formula; theory; interfacial energy σ [J/m2]
VPd3/AlN (0001) stack; ML-r2SCAN meta-GGA; 1.92
ScGa/F-terminated diamond (100) stack; ML-r2SCAN meta-GGA; -2.63
ZrRu on BP(110); ML-r2SCAN meta-GGA; 1.11
Zr5Si3 on diamond(001); ML-r2SCAN meta-GGA; 3.67
GdSi/InAlAs2 (001) stack; ML-r2SCAN meta-GGA; -0.36
VNi2Ga/c-BN (001) stack; ML-r2SCAN meta-GGA; 4.04
NbPd3 on InGaAs2(001); ML-r2SCAN meta-GGA; 0.55
ScPd/ZnSe (110) stack; ML-r2SCAN meta-GGA; -0.44